Output of a DFT surrogate for real and hypothetical materials:

Crystal	Symmetry	System	Theory	Surface energy per unit area [J/m^2]
Ti$_2$CuC (titanium copper carbide)	P6$_3$/mmc, No. 194	(11$\bar{2}$1) face	ML-r²SCAN	1.9
Al$_3$Si$_3$Pt$_2$ (213) surface	I4/mmm, No. 139	-	ML-r²SCAN	1.1
Y-Re compound YRe	Pm$\bar{3}$m, No. 221	(100) face	ML-r²SCAN	1.2
NaMo$_4$Te$_4$Se$_4$ (110) surface	F$\bar{4}$3m, No. 216	-	ML-r²SCAN	0.4